Surrogate-model predictions

With surrogate r2SCAN+rVV10, we obtain for TiW(110) [Fd-3m] [bcc (110)] grown on Pb(111) [Fm-3m] a separation work of 2.25 J/m2.

With surrogate r2SCAN+rVV10, we obtain for Fm-3m Pd(111) on Fd-3m Y2Ti2O7(110) (remark: this method failed a lab check: work of separation) a separation work of 0.98 J/m2.

With surrogate r2SCAN+rVV10, we obtain for Fm-3m ZrB12(100) on I4/mmm TiH2(112) a separation work of 2.71 J/m2.

Calculations on the Pb(111)/tugarinovite-structured MoO2(100) interface with surrogate r2SCAN+rVV10 (remark: this method has passed no lab check, and failed one on pairs that react) yield an ideal work of separation (W_sep) of 0.63 J/m2.

Calculations on RbLaSe2(10-14) [R-3m] grown on CoSb3(110) [Im-3] with surrogate r2SCAN+rVV10 yield a separation work of 0.77 J/m2.

With surrogate r2SCAN+rVV10, we obtain for Mo(110) [Im-3m] grown on Al(111) [Fm-3m] a separation work of 4.29 J/m2.

Calculations on V2AlC(0001) [P6_3/mmc] grown on CdSe(111)A [F-43m] with surrogate r2SCAN+rVV10 (remark: this method failed a lab check: work of separation) yield a separation work of 2.53 J/m2.

Calculations on MoC(10-10) [P-6m2] grown on NbN(10-12) [P-6m2] with surrogate r2SCAN+rVV10 yield a separation work of 4.94 J/m2.

With surrogate r2SCAN+rVV10, we obtain for Cu(111) [Fm-3m] grown on Mg4Ta2O9(0001) [P-3c1] (remark: this method failed a lab check: work of separation) a separation work of 0.78 J/m2.

Calculations on Fm-3m Pt(111) on R-3m NaRhO2(0001) with surrogate r2SCAN+rVV10 (remark: this method failed a lab check: work of separation) yield a separation work of 1.29 J/m2.

With surrogate r2SCAN+rVV10, we obtain for Fm-3m HfO2(110) on P63mc GaN(11-20) a separation work of 1.52 J/m2.

Calculations on InBr(010) [Cmcm] grown on Si(111) [Fd-3m] with surrogate r2SCAN+rVV10 yield a separation work of 1.09 J/m2.

Calculations on Mg(10-11) [P6_3/mmc] grown on Sr2Ge(001) [Pnma] with surrogate r2SCAN+rVV10 (remark: this method failed a lab check: work of separation) yield a separation work of 0.93 J/m2.

Calculations on Im-3m Na(110) on Fm-3m Ag(111) with surrogate r2SCAN+rVV10 yield a separation work of 1.21 J/m2.

With surrogate r2SCAN+rVV10, we obtain for VNi3(101) [I4/mmm] grown on CaIr2P2(10-10) [P3_221] (remark: this method failed a lab check: work of separation) a separation work of 3.41 J/m2.

With surrogate r2SCAN+rVV10, we obtain for GaGeTe(0001) [R-3m] grown on Na2S(111) [Fm-3m] a separation work of 0.22 J/m2.